Within ML-RPBE, the CaMg2Pd3 (001) surface (No. 123) is found to have a RPBE adsorption energy of CO of -0.7 eV.

The (001) surface of Mg3Ga8AgAu2 (P4/mmm) was studied in ML-r²SCAN, where its sulfur adsorption energy calculated with the r²SCAN functional equals -1.2 eV.

Within ML-r²SCAN, the (2-11) surface of CoGa6Al (P-1) is found to have a hydrogen adsorption energy calculated with the r²SCAN functional of -0.3 eV.

the Ba6Ho6Ga3Cu2Pt6 (001) surface (No. 107) was studied in ML-BEEF-vdW, on RPBE's structures, where its S adsorption energy (BEEF-vdW) equals -2.6 eV.

the AlOs2 (10-11) surface (No. 194) was studied in ML-r²SCAN, where its DFT-r2SCAN NH3 adsorption energy equals -1.2 eV.

Within ML-r²SCAN, the Pd8In2Sn (21-1) surface (No. 12) is found to have a DFT-r2SCAN CO adsorption energy of -1.7 eV.

the CoPt3 (110) surface (No. 60) was studied in ML-RPBE, where its RPBE adsorption energy of OH equals 0.4 eV.

the ZnSi4C4 (01-14) surface (No. 164) was studied in an ML model of the study of adsorption in HSE06+D4 (starting from r2SCAN+rVV10's structures), where its E_ads of CO (HSE06+D4) equals -1.7 eV.

Within ML-RPBE, the CdInGaS4 (110) surface (No. 82) is found to have a RPBE adsorption energy of OH of 0.8 eV.

Within ML-RPBE, the (105) surface of ZrNbMo (I4mm) is found to have a RPBE adsorption energy of CO of -2.6 eV.

the Pt2Te3Al (001) surface (No. 4) was studied in ML-r²SCAN, where its hydrogen adsorption energy calculated with the r²SCAN functional equals -0.2 eV.

the GaPd2CuIn2 (0001) surface (No. 164) was studied in an ML model of the study of adsorption in HSE06 (starting from r2SCAN's structures), where its ΔE_S* (HSE06) equals -0.4 eV.